Properties predicted by machine learning for known or invented materials (not calculations)

1. Ag2Au8Si3 (C2/m, no. 12): ML-r2SCAN plasma frequency 4.84 eV
2. Cr2Cu3Pd3Pt8 (I4/mmm, no. 139): ML-r2SCAN plasma frequency 3.73 eV
3. Hf4CuSnC2 (P-6m2, no. 187): ML-r2SCAN plasma frequency 3.74 eV
4. Ba2InSnTe5 (Cmc21, no. 36): ML-r²SCAN+rVV10 plasma frequency 1.57 eV
5. Y2Mg4HfAu (Amm2): ML-r2SCAN plasma frequency 2.78 eV
6. Ti3ZnRe3Ni (P4/mmm, no. 123): ML-r2SCAN plasma frequency 3.89 eV
7. La12Ru2Pt5 (C2/m, no. 12): ML-r2SCAN plasma frequency 1.94 eV
8. Ca3Y7In4 (C2/m, no. 12): ML-r2SCAN plasma frequency 1.35 eV
9. Fe5Si3 (Cmmm, no. 65): ML-r2SCAN plasma frequency 2.25 eV
10. La6IrGe2 (P-62m, no. 189): ML-r2SCAN plasma frequency 1.93 eV
11. CaPu7Fe16 (I4/mmm): ML-r2SCAN plasma frequency 1.80 eV
12. Ba2HfIrO6 (Fm-3m, no. 225): ML-r2SCAN plasma frequency 1.97 eV
13. LaPt3Ga3 (Pmmn, no. 59): ML-r2SCAN plasma frequency 4.22 eV
14. PtWO4 (Cmmm, no. 65): ML-r²SCAN+U plasma frequency 1.88 eV
15. La5Mg4Al (P4/mmm, no. 123): ML-r2SCAN plasma frequency 2.67 eV
16. Ba8Mg2In (P63/mmc, no. 194): ML-r2SCAN plasma frequency 1.29 eV
17. Ag6AlSb (P4/mmm, no. 123): ML-r2SCAN plasma frequency 6.38 eV
18. La5Ru2Au2 (Cmce, no. 64): ML-r2SCAN plasma frequency 2.13 eV
19. MnFe2Pd (Pmma, no. 51): ML-r2SCAN plasma frequency 4.26 eV
20. GaNb3Ru8 (P3m1, no. 156): ML-r2SCAN plasma frequency 2.75 eV
21. Fe2C (diiron carbide) (P-31m, no. 162): ML-r2SCAN plasma frequency 3.65 eV
22. ScRh3Se4 (P-43m, no. 215): ML-r2SCAN plasma frequency 2.28 eV
23. NbCo2Mo4N10 (I-42m, no. 121): ML-r2SCAN plasma frequency 1.56 eV
24. W2Co9Au (I23): ML-r2SCAN plasma frequency 2.71 eV